Rough figures, taken from calculations and perturbed at random

Calculations on interstitial Ni in the first coordination shell of N at a site normally held by Si in Si-I with approximate HSE06 (remark: the host may rearrange around N_Si–Ni_i(0); the host may rearrange around N_Si–Ni_i(-1)) yield a transition level above valence band (0/-1) of 0.15 eV.
With approximate HSE06, we obtain for substitutional carbon on the oxygen sublattice paired with magnesium replacing a hafnium atom in Hf0.5Zr0.5O2 in hafnia's polar orthorhombic form, with Hf and Zr in alternate (001) planes (remark: the host may rearrange around C_O–Mg_Hf(+4); C_O–Mg_Hf(+4) may not be converged; the host may rearrange around C_O(+6); C_O(+6) may not be converged) a binding energy (positive if they attract) (C_O(+6) + Mg_Hf(-2) → C_O–Mg_Hf(+4)) of 3.08 eV.
With approximate HSE06, we obtain for C on As's site next to a vacancy of Ga in zinc-blende GaAs (remark: C_As–v_Ga(0) can rearrange into a lower defect; the host may rearrange around C_As–v_Ga(0); C_As–v_Ga can rearrange into a lower defect; v_Ga can rearrange into a lower defect) a binding energy for all-neutral constituents of -0.03 eV.
With approximate HSE06, we obtain for a nearest-neighbor pair of the oxygen vacancy and substitutional carbon on the oxygen sublattice in quartz (SiO2) (P3221) (remark: C_O–v_O(+2) has rearranged away from the named sites; the host may rearrange around C_O–v_O(+2); a lower state of C_O–v_O(+2) may be missing; C_O–v_O(+2) may not be converged) a binding energy (positive if they attract) (C_O(0) + v_O(+2) → C_O–v_O(+2)) of 0.71 eV.
Calculations on substitutional N on the O site directly beside the Si-on-Al substitution in α-Al2O3 with approximate HSE06 yield an energy of the +2/+1 transition above the valence band top of 1.39 eV.
With approximate HSE06, we obtain for the first-neighbour pair formed by Sn occupying one Hf site and Ba substituting for Hf in monoclinic HfO2 (remark: some electrons of Ba_Hf–Sn_Hf(-4) may be the host's own; the host may rearrange around Ba_Hf–Sn_Hf(-4)) a fixed-charge binding energy for Ba_Hf(-2) + Sn_Hf(-2) → Ba_Hf–Sn_Hf(-4) of -0.35 eV.
With approximate HSE06, we obtain for B on Si's site next to Cl on C's site in 4H-SiC a binding energy associated with B_Si(-1) + Cl_C(+1) → B_Si–Cl_C(0) of 2 eV.
Calculations on a complex of Sn at a Ga site and an extra, interstitial H atom in wurtzite GaN (P63mc) with approximate HSE06 yield a binding energy (Fermi level at the conduction band's bottom) of 0.77 eV.
With approximate HSE06, we obtain for interstitial Na [+1] in InGaZnO4 (ordered crystalline) a migration barrier (along [0 1 0]) of 0.39 eV.
Calculations on W_Ti + V_Ti complex in Ti (P63/mmc) (hcp) with approximate r2SCAN yield a kinetic barrier to long-range diffusion (within the (0 0 1) plane) of 0.79 eV.
With approximate HSE06, we obtain for Si substituting for Al paired with a vacant N site in wurtzite AlN (P63mc) a transition level below conduction band (+1/0) of 2.01 eV.
With approximate HSE06, we obtain for N on Se's site next to Nb on W's site in 2H-WSe2 a pair binding energy at total charge -1 of 0.46 eV.
With approximate HSE06, we obtain for a F_O substitution next to a vacant N site in Si2N2O (Cmc21) (remark: F_O–v_N can rearrange into a lower defect; v_N can rearrange into a lower defect) a pair binding energy at total charge -2 of 0.1 eV.
With approximate r2SCAN, we obtain for the +1 state of mobile interstitial Ag in BAs (F-43m) (zinc-blende) a long-range migration barrier (in all three dimensions) of 1.05 eV.
Calculations on Y_Ti–V_Ti pair in the -5 charge state in TiO2 (P42/mnm) (rutile) with approximate HSE06 (remark: The guest and the vacancy have formal charges of one sign, so they may repel, and be kept together only by the definition) yield a kinetic barrier to long-range diffusion (along [0 0 1]) of 2.35 eV.
With approximate r2SCAN, we obtain for the +3 state of interstitial B in GeO2 (α-quartz) (remark: r2SCAN's barrier changed by +0.32 eV from the smaller supercell to the larger, so it may not be converged in the cell's size) a rate-limiting migration barrier (along [0 0 1]) of 0.65 eV.
With approximate HSE06, we obtain for the V_O defect and a single Al atom replacing Si on neighbouring sites in hafnon, HfSiO4 a -2/-3 thermodynamic level (from VBM) of 7.1 eV.
With approximate HSE06, we obtain for the nearest-neighbour pair of Zr on the Sc sublattice and the Sc monovacancy in cubic Sc2O3 (Ia-3) a charge-neutral pair binding energy of 4.07 eV.
With approximate HSE06, we obtain for K_int carrying total charge +1 in SnO (P4/nmm) (tetragonal) an energy barrier for diffusion (excluding formation) (within the (0 0 1) plane) of 0.33 eV.
With approximate HSE06, we obtain for C on N's site next to interstitial O in β-Si3N4 (remark: the host may rearrange around C_N–O_i(-3)) a transition level above valence band (-1/-3) of 3.99 eV.
With approximate HSE06, we obtain for substitutional Si on the Y site and a single Al atom replacing Y on neighbouring sites in cubic Y2O3 a stabilization energy of the pair in Al_Y(0) + Si_Y(+1) → Al_Y–Si_Y(+1) of 1.4 eV.
With approximate HSE06, we obtain for substitutional F on the O sublattice next to N on the O site in rutile SnO2 (P42/mnm) (remark: F_O–N_O(+6) can rearrange into a lower defect; F_O–N_O(+6) may not be converged; F_O–N_O(+5) may not be converged; the host may rearrange around F_O–N_O(+5); the host may rearrange around F_O–N_O(+6)) a transition level below conduction band (+6/+5) of 2.59 eV.
With approximate HSE06, we obtain for the V_Ge-F_i pair in α-Ge a depth of the +1/0 level below the CBM of 0.15 eV.
With approximate HSE06, we obtain for the Li-on-Mg substitution next to Ti on the Mg sublattice in rock-salt MgO a stabilization energy of the pair in Li_Mg(-1) + Ti_Mg(+1) → Li_Mg–Ti_Mg(0) of 1.1 eV.
Calculations on B on C's site next to B on C's site in diamond with approximate HSE06 yield an energy of the 0/-1 transition above the valence band top of 1.66 eV.
With approximate HSE06, we obtain for C on N's site next to Si on B's site in bulk hexagonal BN (remark: C_N–Si_B(-2) may not be converged) a ε(0/-2) referenced to the valence band edge of 4.63 eV.
With approximate HSE06, we obtain for the nearest-neighbour pair of a single N atom replacing O and the Al-on-Si substitution in zircon, ZrSiO4 a -1/-2 thermodynamic level below the CBM of 3.39 eV.
With approximate r2SCAN, we obtain for P_N with a neighbouring V_N in ZrN (rock-salt) a migration barrier (in all three dimensions) of 3.98 eV.
With approximate HSE06, we obtain for Ga on Zn's site next to Sn on Zn's site in wurtzite ZnO (P63mc) a pair binding energy for a Fermi level at mid-gap of -1.05 eV.
With approximate HSE06, we obtain for Pt in interstitial configuration in the +2 charge state in fluorite CaF2 a kinetic barrier to long-range diffusion (in all three dimensions) of 2.01 eV.